Estimates from a network trained on simulations.

ML-HSE06, on the structure from r2SCAN gives AuYO3 in Pbcm an electronic permittivity in HSE06 of 4.85.
ML-DFT-r2SCAN predicts that MnCuNaTe2 in P2_12_12_1 has an electronic permittivity by r2SCAN of 7.94.
ML-DFT-HSE06 gives Ca2ZrS4 in I4/mmm an electronic permittivity of 6.24.
ML-DFT-HSE06 predicts that LaBiO2S in I4mm has an electronic permittivity of 6.61.
ML-DFT-r2SCAN gives TlGaS2 in C2 an electronic permittivity by r2SCAN of 6.62.
ML-DFT-r2SCAN gives BiSrO2F in P2_1/m an electronic permittivity of 3.55.
ML-r2SCAN and r2SCAN+rVV10 gives Ag2NaAsS4 in I-42m an electronic permittivity of 6.05.
ML-PBEsol+U gives Sc5Cu5O13 in P1 an electronic permittivity of 11.0.
ML-DFT-r2SCAN predicts that Ce2ZrS5 in Pnma has an electronic permittivity by r2SCAN of 8.6.
ML-DFT-HSE06 predicts that Th2NaB3N6 in C2/c has an electronic permittivity of 5.25.
ML-DFT-r2SCAN predicts that K3Ra2UO6 in C2/m has an electronic permittivity of 3.52.
ML-DFT-HSE06 predicts that ordered Mg0.5Cd0.5Se0.5S0.5 in R3m has an electronic permittivity of 4.83.
ML-r2SCAN and r2SCAN+rVV10 predicts that ordered Cd0.25Zn0.75Se in Pmn2_1 has an electronic permittivity of 6.35.
ML-r2SCAN+U and HSE06 predicts that GeFeF6 in P-1 has an electronic permittivity of 2.13.
ML-HSE06, on the structure from r2SCAN+U predicts that Y7Ti8S26 in P1 has an electronic permittivity of 8.2.
ML-DFT-r2SCAN predicts that TiNa2O3 in Cmce has an electronic permittivity of 2.90.
ML-r2SCAN and HSE06 predicts that PaLi2SbO6 in R-3 has an electronic permittivity of 3.76.
ML-DFT-HSE06 predicts that Ca2PO3N in Cmc2_1 has an electronic permittivity of 3.14.
ML-DFT-r2SCAN gives K2CdO2 in Pbcn an electronic permittivity of 3.40.
ML-DFT-HSE06 gives HfLaSbO6 in P2/c an electronic permittivity of 3.71.
ML-HSE06, on the structure from r2SCAN+U gives strontium tellurate in P2/c an electronic permittivity of 3.26.
ML-DFT-r2SCAN gives C4H11NO4 in Pca21 an electronic permittivity by r2SCAN of 2.31.
ML-HSE06, on the structure from r2SCAN+U gives cobalt titanate in P-1 an electronic permittivity in HSE06 of 5.20.
ML-r2SCAN+U and HSE06 gives SnNiLa2O6 in P2_1/c an electronic permittivity of 4.37.